Estimates from a network trained on simulations for known or invented materials

At the ML-HSE06 level, HoY₂O₄Br in #123 (remark: 4f levels left out) shows a predicted energy gap of 5.09 eV.

At the ML-HSE06 level, LaAgNb2O7 in I-4m2 shows a predicted energy gap of 2.35 eV.